Surrogate-model predictions

Within ML-r2SCAN+rVV10, R-3m Pt2Te3(0001) on Fm-3m SrF2(111) (remark: this method failed a lab check: work of separation) is found to have a work per unit area to separate the interface into two free surfaces of 0.3 J m⁻².
TbN(100) deposited on PbSe(100) was studied in ML-r2SCAN+rVV10, where its work per unit area to separate the interface into two free surfaces equals 0.66 J m⁻².
hexagonal C(0001) deposited on PtCoO₂(0001) was studied in ML-r2SCAN+rVV10, where its work per unit area to separate the interface into two free surfaces equals 1.44 J m⁻².
tetragonal GeO₂(101) deposited on hexagonal BN(0001) was studied in ML-r2SCAN+rVV10, where its work per unit area to separate the interface into two free surfaces equals 0.38 J m⁻².
Fm-3m SrF2(110) on Fm-3m NaCl(110) was studied in ML-r2SCAN+rVV10, where its work per unit area to separate the interface into two free surfaces equals 0.67 J m⁻².
Within ML-r2SCAN+rVV10, NdMg₂(100) deposited on NiB(010) is found to have a work per unit area to separate the interface into two free surfaces of 2.62 J m⁻².
the La(001)/TiO2-ended SrTiO₃(001) interface was studied in ML-r2SCAN+rVV10 (remark: this method failed a lab check: a work of adhesion's change between two substrates), where its reversible work per unit area to separate the interface into two free surfaces equals 2.6 J m⁻².
MgMoN₂(101̄0) deposited on Ba₅Nb₄O₁₅(0001) was studied in ML-r2SCAN+rVV10, where its work per unit area to separate the interface into two free surfaces equals 1.33 J m⁻².